Estimated by a model fitted to DFT

- monoclinic HfO2 [P21/c], Ca_Hf-Na_i complex: ML-predicted HSE06 binding energy (positive if they attract) (between neutral defects) 4.49 eV
- HfZrO4 [Pc], La on the Hf site paired with S at an O site, an ordered alloy: ML-estimated HSE06 stabilization energy of the pair in La_Hf(-1) + S_O(+2) → La_Hf–S_O(+1) 0.73 eV